Predictions of a model fitted to DFT for materials that may not exist (not first-principles results):

When a neutral vacant palladium site in Tb₂GaPd in P4/mmm, tetragonal (Pd-rich) is calculated with ML-r2SCAN+rVV10, the E_f is 2.11 eV.

We ran ML-r2SCAN+rVV10 with HSE06 band edges on trigonal La₂O₃(0001) covered by VB(010) (remark: this method failed a lab check) and found that its Schottky barrier to the conduction band is 1.23 eV.

We ran ML-r2SCAN on a dilute Si impurity in La in P6₃/mmc, hexagonal and found that its E_sol relative to the pure solute element is -1.04 eV.

When phosphorus on the lutetium site in LuPS₄ in Pmm2, orthorhombic is calculated with ML-HSE06 (remark: further charges may be stable), the (+1/0) level relative to the valence band maximum is 0.60 eV.

We ran ML-r2SCAN+rVV10 on Al₂GeSe₄ in C2, monoclinic and found that its hole effective mass m_p* is 0.83 mₑ.

When P21/m ZrS3(001) on Ibam Ba2ZnAs2(010) is calculated with ML-r2SCAN+rVV10 with HSE06 band edges, the barrier height for holes going from the film to the substrate is -1.54 eV.

We ran ML-r2SCAN on the (0001) surface of ZrTaP₂ in P6₃/mmc, hexagonal and found that its γ_surf is 1.74 J/m^2.

When glassy SiNbBOx (Si:Nb:B = 66:27:7) is calculated with ML-r2SCAN+rVV10 (remark: a learned potential made the glass), the density (d) is 2.75 g/cc.

We ran ML-r2SCAN on Gd16O23 in P1 and found that its ε(0) is 16.6.

We ran ML-r2SCAN on KRhCd₃ in Imma, orthorhombic and found that its plasma frequency is 3.16 eV.

We ran ML-r2SCAN with HSE06's shift on glassy AlLaZrSrOx (Al:La:Zr:Sr = 27:25:25:23) (remark: a learned potential made the glass; this method failed a lab check) and found that its predicted optical band gap (Tauc) is 5.35 eV.

We ran ML-r2SCAN with HSE06 band edges on TaRh₃ on Ga₂AsP(001) (remark: this method failed a lab check) and found that its Schottky barrier to the conduction band is 0.99 eV.